Rough figures, taken from calculations and perturbed at random

[approximate HSE06] m-HfO2, Ta_Hf substitutional defect as a nearest neighbour of an extra N atom between lattice sites (remark: Ta_Hf–N_i can rearrange into a lower defect; N_i can rearrange into a lower defect): charge-neutral pair binding energy = 2.1 eV